Surrogate-model predictions

ML-estimated r2SCAN+rVV10 gives Im-3m Ta(110) on R-3m RbLuS2(10-14) (remark: this method failed a lab check: work of separation) a work of separation (WoS) of 1.2 J/m².